formula & space group & case & functional & remark & result \\
\hline
BaCa2LaCo intermetallic & P4/mmm & - & ML-r2SCAN & - & intraband plasma frequency 2.32 eV \\
Cu (111)–ML GeSe interface & - & - & ML-r2SCAN+rVV10 & - & unrelaxed work of separation W_sep 1.21 J/m2 \\
Os (10-10)–ML antimonene interface & - & - & ML-r2SCAN+rVV10 with HSE06 band edges & this method failed a lab check & ΦBn 1.01 eV \\
AlAs0.8125Sb0.1875/Al0.1875Ga0.8125As0.75Sb0.25 on GaAs(001) & - & - & ML-HSE06 with spin–orbit coupling & this method failed a lab check & conduction band step from the first layer to the second layer 0.19 eV \\
Y5InPt6 intermetallic & Immm & - & ML-r2SCAN & - & formation energy from the elements -1.19 eV per atom \\
gold aluminum sulfide (AuAlS2) & Pccm & - & ML-r2SCAN+rVV10 & - & predicted bandgap 1.64 eV \\
barium zinc oxide (Ba2ZnO3) & C2/c & interstitial H & an ML model of the study of a defect (r2SCAN, against HSE06's band edges) & further charges may be stable & ΔEf of the defect at midgap under optimal growth conditions for its formation 0.88 eV \\
GeMoO2 & P-1 & - & ML-HSE06 & - & predicted bandgap 0.00 eV \\
non-crystalline P18Se48Ge34 & - & - & ML-r2SCAN+rVV10 & a learned potential made the glass & formation energy per atom -0.08 eV per atom \\
a-Pr0.6Al0.4O1.5/4H-SiC heterojunction & - & - & ML-r2SCAN with hybrid band edges & a learned potential made the glass; this method failed a lab check; 4f levels left out & conduction band offset (insulator relative to the semiconductor) 0.58 eV \\
Y6SbS4 & Pnna & vacancy-mediated S self-diffusion, path: the easiest & ML-r2SCAN on a learned potential's paths & - & migration energy 2.33 eV \\
SrBi6O4(PO4)4 & P-1 & F dopant on an O site & ML-r2SCAN with HSE06 band edges & further charges may be stable & (+/0) donor level above the valence band 4.05 eV \\
PdCoO2 (0001) [R-3m] covered by Na (110) [Im-3m] & - & - & ML-r2SCAN+rVV10 & this method failed a lab check & ideal work of separation (W_sep) 2.87 J/m2 \\
NaCaC3O3N3 & C2/c & evaluated at temperature T = 300 K & ML-r2SCAN & - & isotopically pure lattice thermal conductivity 1.89 W/(m K) \\
LaTe/Si (111) contact & - & - & ML-r2SCAN with HSE06 band edges & this method failed a lab check & ΦBn 0.52 eV \\
(101)-oriented As24RhSb7S48 surface & P1 & - & ML-r2SCAN+rVV10 & - & specific surface energy 0.25 J/m2 \\